Estimates for ideal, clean interfaces

With ML-r2SCAN+rVV10, we obtain for hexagonal La(0001) deposited on monoclinic Y2SiO5(20-1) (remark: this method failed a lab check: work of separation) a work of separation of 1.43 J/m².
With ML-r2SCAN+rVV10, we obtain for tetragonal Gd2BiO2(103) deposited on cubic PdCu3(100) a work of separation of 1.7 J/m².
Calculations on Ag(111) on TaSi2(10−11) with ML-r2SCAN+rVV10 (remark: this method has passed no lab check, and failed one on pairs that react) yield a work of separation of 2.29 J/m².
Calculations on cubic YSb(100) deposited on cubic KCl(110) with ML-r2SCAN+rVV10 (remark: this method failed a lab check: work of separation) yield a work of separation of 0.39 J/m².
Calculations on Cd(0001) on Ti-ended Ti3AlC2(0001) with ML-r2SCAN+rVV10 (remark: this method has passed no lab check, and failed one on pairs that react) yield a work of separation of 3.04 J/m².
With ML-r2SCAN+rVV10, we obtain for I4/mmm In(101) on Fm-3m Co2MnGe(111) a work of separation of 2.96 J/m².
With ML-r2SCAN+rVV10, we obtain for R-3m CuInO2(11-20) on P4mm BaTiO3(110) a work of separation of 1.46 J/m².
Calculations on cubic Nb3Sn(110) deposited on orthorhombic Ca2GeO4(010) with ML-r2SCAN+rVV10 (remark: this method failed a lab check: work of separation) yield a work of separation of 1.45 J/m².
Calculations on hexagonal ThNi2(0001) deposited on monoclinic CuAl(001) with ML-r2SCAN+rVV10 yield a work of separation of 4.02 J/m².
With ML-r2SCAN+rVV10, we obtain for P4/mmm SrNb4O6(001) on Fm-3m Au(100) a work of separation of 1.76 J/m².
Calculations on orthorhombic Pd2B(010) deposited on tetragonal Cs2HgO2(001) with ML-r2SCAN+rVV10 (remark: this method failed a lab check: work of separation) yield a work of separation of 0.46 J/m².
Calculations on P21/m TaSe3(001) on Pnma Sr3SiO(100) with ML-r2SCAN+rVV10 (remark: this method failed a lab check: work of separation) yield a work of separation of 1.47 J/m².
Calculations on cubic TlBr(110) deposited on rhombohedral RbSmS2(0001) with ML-r2SCAN+rVV10 yield a work of separation of 0.31 J/m².
Calculations on hexagonal ZnO(11-20) deposited on orthorhombic ZnGeN2(010) with ML-r2SCAN+rVV10 yield a work of separation of 3.34 J/m².
Calculations on Fe(110) on MoN(10−11) with ML-r2SCAN+rVV10 (remark: this method has passed no lab check, and failed one on pairs that react) yield a work of separation of 4 J/m².
With ML-r2SCAN+rVV10, we obtain for cubic LaB6(111) deposited on cubic YPt3(111) a work of separation of 3.92 J/m².
Calculations on tetragonal FePt(001) deposited on hexagonal Be(0001) with ML-r2SCAN+rVV10 yield a work of separation of 4.52 J/m².
Calculations on hexagonal TiSe(10-10) deposited on orthorhombic Ba2ZnAs2(010) with ML-r2SCAN+rVV10 (remark: this method failed a lab check: work of separation) yield a work of separation of 0.52 J/m².
Calculations on P4/nmm TaMoN(001) on I4/mcm Cr5B3(112) with ML-r2SCAN+rVV10 yield a work of separation of 3.25 J/m².
Calculations on Fm-3m VH2(110) on Fm-3m SrS(100) with ML-r2SCAN+rVV10 (remark: this method failed a lab check: work of separation) yield a work of separation of 1.11 J/m².
With ML-r2SCAN+rVV10, we obtain for orthorhombic Ca2SnO4(010) deposited on rhombohedral CaPtF6(01-12) a work of separation of 1.23 J/m².
With ML-r2SCAN+rVV10, we obtain for C2/c CaAl4O7(110) on R3m InSe(0001) a work of separation of 0.44 J/m².
Calculations on I4/mmm TiGa3(101) on P42/nmc HfO2(100) with ML-r2SCAN+rVV10 (remark: this method failed a lab check: work of separation) yield a work of separation of 1.39 J/m².
With ML-r2SCAN+rVV10, we obtain for hexagonal AlB2(0001) deposited on cubic Cs2GeF6(111) (remark: this method failed a lab check: work of separation) a work of separation of 0.31 J/m².
With ML-r2SCAN+rVV10, we obtain for tetragonal NbPd3(101) deposited on monoclinic SrBi2O4(100) (remark: this method failed a lab check: work of separation) a work of separation of 1.8 J/m².
Calculations on P-6m2 ZrTe(11-20) on Cmcm CrB(111) with ML-r2SCAN+rVV10 yield a work of separation of 2.29 J/m².
With ML-r2SCAN+rVV10, we obtain for Sc(0001) on SnO2(101) (remark: this method failed a lab check: a work of adhesion's change between two substrates) a work of separation of 6.82 J/m².
Calculations on trigonal La2O3(0001) deposited on rhombohedral Ba2NF(0001) with ML-r2SCAN+rVV10 yield a work of separation of 0.94 J/m².
Calculations on cubic Cu(100) deposited on tetragonal CaHBr(001) with ML-r2SCAN+rVV10 (remark: this method failed a lab check: work of separation) yield a work of separation of 0.34 J/m².
With ML-r2SCAN+rVV10, we obtain for cubic CoSi2(111) deposited on cubic NbRh3(110) a work of separation of 4.29 J/m².
Calculations on P21/m ZrTe3(001) on C2/m HgCdO2(11-1) with ML-r2SCAN+rVV10 (remark: this method failed a lab check: work of separation) yield a work of separation of 0.44 J/m².
With ML-r2SCAN+rVV10, we obtain for Pmc21 InGaN2(100) [wurtzite (11-20)] on Pn-3m Cu2O(111) a work of separation of 1.62 J/m².